Estimates from a network trained on simulations for possibly hypothetical materials (not calculations):

Formula & Space group & Functional & Magnetic moment [μB per atom] \\
\hline
Ti4Rh3 & I-43m & ML-r2SCAN & 0.00 \\
In2Mg2O(O2)3 & P4/mmm & ML-r2SCAN+rVV10 & 0.00 \\